ML-r2SCAN with HSE06 band edges gives a Cr antisite on the Ba site (CrBa) in BaCr2Si3O9 [P-1, no. 2] (in the growth environment that most promotes this defect) (remark: further charges may be stable) an E_form (EF at midgap) of 2.08 eV.

an ML model of the study of adsorption in HSE06+D4 (starting from r2SCAN's structures) gives a (10-11)-oriented surface of Ta3ZnC2 [P63/mmc, no. 194] a HSE06-D4 adsorption energy of OH of -2.12 eV.

ML-r²SCAN predicts that VRh5Au2 [I4/mmm, no. 139] has a predicted bandgap of 0.00 eV.

ML-r²SCAN predicts that a neutral Se monovacancy (VSe) in ordered ZnSe0.8Te0.2 [R3m, no. 160] (at the Se-rich extreme) has a formation energy of 3.68 eV.

ML-r2SCAN+U predicts that CuMgTiNbO6 [R-3] (at 300 K) has a lattice contribution to thermal conductivity in the isotopically pure limit of 2.23 W/m·K.

ML-RPBE predicts that a (001)-oriented surface of HgMn3O7 [P-1, no. 2] has a DFT (RPBE) adsorption energy for Cl* of 0.68 eV.

ML-r2SCAN+U+rVV10 and HSE06 gives C10H16MgO10 [P-1, no. 2] an ε(0) of 4.18.

ML-r2SCAN with hybrid band edges predicts that amorphous Ti0.8Mg0.2O1.8 deposited on AlGaAs2 (remark: a learned potential made the glass; this method failed a lab check) has a conduction-band offset (insulator minus the semiconductor) of 0.03 eV.

ML-r2SCAN+rVV10 predicts that Hf3Au2 [I4/mmm, no. 139] has a bulk elastic modulus of 149 GPa.

ML-r²SCAN gives Sc4Co3Si [P4/mmm, no. 123] an elastic shear modulus of 66 GPa.

ML-r²SCAN predicts that amorphous W55B41Ta4 (remark: a learned potential made the glass) has a formation energy of 0.01 eV atom⁻¹.

ML-r2SCAN+rVV10 with HSE06 band edges predicts that cubic CsPbBr3(100) on an orthorhombic Ag2GeS3(100) substrate, coincidence cell 2 has a valence-band offset (film minus the substrate) of 1.10 eV.

ML-r2SCAN and r2SCAN+rVV10 gives Cs2Pb2O3 [Pnma] an ε(0) of 9.1.

ML-r²SCAN gives YScNiPt [F-43m] a Drude plasma energy ħΩ_p of 5.70 eV.

an ML model of the study of a defect (r2SCAN+rVV10, against HSE06's band edges) predicts that a S atom occupying an As lattice site (SAs) in Ca3BiAs [Pmmn, no. 59] (remark: further charges may be stable) has a formation energy of the defect with the Fermi level at mid-gap, under growth conditions that favour it of 0.61 eV.

ML-r2SCAN+rVV10 gives Ag2HgSiS4 [I-42m, no. 121] a bulk elastic modulus of 66 GPa.

ML-r²SCAN predicts that a (203)-oriented surface of PtCo4Ga5 [P4/mmm, no. 123] has a surface energy σ of 1.51 J m-2.

ML-r2SCAN with hybrid band edges predicts that amorphous Lu0.6Hf0.4O1.24N0.31 deposited on Si (remark: a learned potential made the glass; this method failed a lab check) has a conduction-band offset (insulator minus the semiconductor) of 1.45 eV.

ML-GGA-PBEsol gives Zn3Cu3Pd2 [P4/mmm] an electrical resistivity at 300 K of 4.46 micro-ohm cm.

ML-r²SCAN gives Mg12Ag10IrRh [Imm2, no. 44] a heat of formation of -0.21 eV atom⁻¹.

ML-r2SCAN+rVV10 gives the (151) surface of K4BaBr6 [Cmcm] (from the bulk band edges) a VBM depth below vacuum of 6.14 eV.

ML-HSE gives a F atom occupying a S lattice site (FS) in CuNbS3 [Pnma, no. 62] (remark: further charges may be stable) a trap level Et − Ev (+1/0) of 0.80 eV.

ML-HSE06+SOC predicts that the junction between InP and AlAs0.3125Sb0.6875 on a (110) GaAs substrate (remark: this method failed a lab check) has a conduction-band offset (second layer minus the first layer) of 0.05 eV.

ML-r2SCAN+rVV10 gives Imm2 Cu2SnTe3(010) on I4/mmm SrO2(001) (remark: this method failed a lab check) a W_sep of 0.26 J m-2.

ML-r²SCAN gives a neutral Sc monovacancy (VSc) in Sc4InSbO [Cmcm, no. 63] (at the Sc-rich extreme) a formation energy of 1.05 eV.

ML-GGA-PBEsol predicts that Ba2PtAu3 [Fdd2, no. 43] has an electrical resistivity at 300 K of 41.9 micro-ohm cm.

ML-HSE predicts that Rb2LiY2SbO7 [P-1] has a predicted bandgap of 4.87 eV.

ML-r2SCAN+rVV10 predicts that a-Ga–Si–Te (9 at.% Ga, 61 at.% Si and 30 at.% Te) (remark: a learned potential made the glass) has a formation energy of 0.09 eV atom⁻¹.

ML-r2SCAN+rVV10 predicts that Bi2MgS4 [R-3m, no. 166] has an electron effective mass m* of 0.35 mₑ.

ML-r2SCAN+rVV10 predicts that MgSe [P63mc] has an αV/3 at room temperature of 5.2 ppm/°C.

ML-r2SCAN+rVV10 predicts that a-ZrNbHfOx (Zr:Nb:Hf = 42:37:21) (remark: a learned potential made the glass) has a formation energy of -3.35 eV atom⁻¹.

ML-HSE06+SOC predicts that the junction between In0.9375Ga0.0625As and In0.625Ga0.375As0.875Sb0.125 on a (001) InP substrate (remark: this method failed a lab check) has a conduction-band offset (second layer minus the first layer) of 0.11 eV.